Estimated by a model fitted to DFT

* HfO2 (P21/c), Cu migration by the interstitial mechanism, monoclinic, charge 0: ML-predicted r2SCAN meta-GGA migration barrier 1.97 eV
* α-Al2O3, (Ga_O–Sr_Al) defect complex: ML-HSE06 hybrid DFT binding energy (Ga_O[0] + Sr_Al[−1] ⇌ (Ga_O–Sr_Al)[−1], positive if bound) 0.88 eV
* 4H-SiC, (Be_Si–Ga_C) defect complex: estimated HSE06 hybrid DFT (remark: shallow levels aren't counted) E(−1/−2) - E_VBM 2.09 eV
* beta-Ga2O3, (Y_Ga–Co_i) defect complex: estimated HSE06 hybrid DFT binding energy (neutral defects, positive if bound) 0.05 eV
* α-quartz SiO2, (As_O–Ga_Si) defect complex: ML-HSE06 hybrid DFT (remark: shallow levels aren't counted) E_CBM - E(+1/0) 5.02 eV
* beta-Si3N4, (S_N–V_Si) defect complex: estimated HSE06 hybrid DFT (remark: shallow levels aren't counted) E(−2/−3) - E_VBM 2.97 eV
* sinoite (Si2N2O), (Ge_Si–S_O) defect complex: ML-predicted HSE06 hybrid DFT binding energy (Ge_Si[−2] + S_O[0] ⇌ (Ge_Si–S_O)[−2], positive if bound) 1.09 eV
* Si (Fd-3m, #227), diffusion of interstitial Sb, diamond-cubic, net charge 0: ML-predicted HSE06 hybrid DFT migration barrier 0.77 eV
* bixbyite In2O3, (Li_In–Be_i) defect complex: ML-predicted HSE06 hybrid DFT binding energy (Li_In[−2] + Be_i[+2] ⇌ (Li_In–Be_i)[0], positive if bound) 2.86 eV
* monoclinic ZrO2, (Be_Zr–Be_Zr) defect complex: ML-predicted HSE06 hybrid DFT binding energy (EF at the CBM, positive if bound) -0.31 eV
* α-quartz GeO2, (N_O–S_O) defect complex: estimated HSE06 hybrid DFT (remark: shallow levels aren't counted) E(+2/+1) - E_VBM 1.32 eV
* ZrHfO4 (Pc, #7), (Al_Zr–Na_Hf) defect complex, chemically ordered alloy: ML-predicted HSE06 hybrid DFT (remark: shallow levels aren't counted) E(−1/−2) - E_VBM 1.36 eV
* cubic CdTe, (Al_Cd–N_i) defect complex: ML-HSE06 hybrid DFT binding energy (Al_Cd[+1] + N_i[−1] ⇌ (Al_Cd–N_i)[0], positive if bound) 0.85 eV
* wurtzite GaN (P63mc), Ti on Ga's site next to Zr on Ga's site: ML-predicted HSE06 hybrid DFT binding energy (neutral defects, positive if bound) 0.18 eV
* diamond (C), (Al_C–Na_i) defect complex: ML-HSE06 hybrid DFT binding energy (neutral defects, positive if bound) 5.73 eV
* cuprite (Cu2O), (Li_Cu–Nb_Cu) defect complex: ML-predicted HSE06 hybrid DFT (remark: shallow levels aren't counted) E(+1/0) - E_VBM 1.65 eV